Machine-learning estimates, not calculations

Cmcm YSi(010) on P42/mnm IrO2(101) by ML-r²SCAN+rVV10 -> work of separation 3.24 J/m²
tetragonal Cu₂CdGeTe₄(001)/tetragonal SrTiN₂(001) by ML-r²SCAN+rVV10 -> work of separation 0.61 J/m²
monoclinic GdTaO₄(111̄)/monoclinic InTaO₄(111̄) by ML-r²SCAN+rVV10 -> work of separation 2.16 J/m²
P4/mmm CoPt(001) on Fm-3m Al(100) by ML-r²SCAN+rVV10 -> work of separation 5.02 J/m²
orthorhombic VB(010)/tetragonal Ni₃P(110) by ML-r²SCAN+rVV10 -> work of separation 5.09 J/m²
hexagonal NiSb(101̄0)/rhombohedral ZnTiO₃(101̄4) by ML-r²SCAN+rVV10 (remark: this method failed a lab check: work of separation) -> work of separation 0.47 J/m²
orthorhombic CuSe₂(010)/hexagonal ScB₂(112̄0) by ML-r²SCAN+rVV10 -> work of separation 2.69 J/m²
cubic CdS(110)/cubic Na₂Se(111) by ML-r²SCAN+rVV10 -> work of separation 0.43 J/m²